Neural-network predictions for known or invented materials (not simulated directly):

compound, space group, case, functional, remark, result
MgCdSr₂Se₄, I4̄2m, -, ML-r2SCAN+rVV10, -, incompressibility 43.8 GPa
Ti₆IrCu, P4̄m2, (102) surface, an ML model of the study of adsorption in HSE06 (starting from r2SCAN's structures), -, hybrid-DFT (HSE06) adsorption energy for *F -2.81 eV
amorphous Al₂₇.₅Si₈.₇Ta₁.₅O₆₂.₃, -, -, ML-DFT-r2SCAN, a learned potential made the glass, formation energy E_f -3.06 eV per atom
amorphous Si₂₅.₅La₅.₆Al₃.₈O₆₅.₁, -, -, ML-DFT-r2SCAN, a learned potential made the glass, formation energy E_f -3.07 eV per atom
CaFe2(PO4)2, P21/c, "Pd on Fe's site, in the growth that favours it most", ML-r2SCAN with HSE06 band edges, further charges may be stable, formation energy ΔEf with the Fermi level at the center of the bandgap 1.05 eV
Cd8Sn3, C2/m, -, ML-DFT-r2SCAN, -, room-temperature resistivity 21.8 μΩ-cm
SrIrIn4, Pmma, "neutral Sr vacancy, Sr-rich", ML-DFT-r2SCAN, -, E_f 2.67 eV
Al₂O₃–crystalline MoZrC₂ interface, -, -, ML-DFT-r2SCAN, a learned potential made the glass; this method failed a lab check, effective metal work function 3.96 eV